These calculated values have been blurred a little, so none is exact.

Note that the approximate r²SCAN (2+/+) level relative to the valence band maximum for the Zn(Al)–Vac(N) complex in wurtzite aluminum nitride (P63mc) is 0.28 eV.
The (+/0) level relative to the valence band maximum obtained with approximate r²SCAN for the Al(Ga)–Vac(Ga) complex in monoclinic gallium oxide (remark: Al_Ga–v_Ga(+1) can rearrange into a lower defect; Al_Ga–v_Ga can rearrange into a lower defect) is 0.54 eV.
The approximate r²SCAN functional places the (5+/3+) level relative to the valence band maximum for F on O's site next to N on O's site in hexagonal La2O3 (P-3m1) (remark: the host may rearrange around F_O–N_O(+5); F_O–N_O(+5) may not be converged; F_O–N_O(+3) has rearranged away from the named sites; the host may rearrange around F_O–N_O(+3)) at about 0.61 eV.
[approximate PBE0] The (0/−) level relative to the valence band maximum for the O(N)–O(N) complex in h-boron nitride is 5.45 eV.
Next is the Nb(Hf)–S(O) complex in monoclinic hafnium oxide (P21/c) (remark: some electrons of Nb_Hf–S_O(-2) may be the host's own; a level of Nb_Hf–S_O may be missing), where approximate r²SCAN puts the (−/2−) level relative to the valence band maximum at about 4.35 eV.
Using approximate PBE0, we find that the (+/0) level relative to the valence band maximum for the Al(Zr)–Si(Hf) complex in ordered Hf0.5Zr0.5O2 (Pc, an ordered alloy) (remark: the host may rearrange around Al_Zr–Si_Hf(+1)) is 1.50 eV.
